Approximate values from a learned model (not calculations):

a-Co63Fe17B20 (at.%) by ML-r2SCAN meta-GGA (remark: a learned potential made the glass) => energy of formation ΔE_f 0.0 eV atom⁻¹